Surrogate-model predictions

surrogate HSE06 hybrid DFT run on β-Ga2O3 [No. 12], Mo–Zr defect pair (Mo_Ga–Zr_Ga) finished: binding energy of the complex for Fermi level at the host's own trapped hole's level (positive = bound) = -1.79 eV
surrogate HSE06 hybrid DFT run on 4H-SiC [No. 186], La–Fe defect pair (La_C–Fe_i) finished: binding energy of the complex for (La_C–Fe_i)^{••} from La_C^{•} + Fe_i^{•} (positive = bound) = 0.74 eV
surrogate HSE06 hybrid DFT run on ordered Hf0.5Zr0.5O2 [No. 7], B–N defect pair (B_Zr–N_O), ordered alloy finished: binding energy of the complex for (B_Zr–N_O)^{••••} from B_Zr^{×} + N_O^{••••} (positive = bound) = 4.08 eV
estimated HSE06 hybrid DFT run on zinc-blende AlAs [F-43m], Ga on Al's site next to interstitial Li finished: binding energy of the complex for (Ga_Al–Li_i)^{•} from Ga_Al^{×} + Li_i^{•} (positive = bound) = 0.05 eV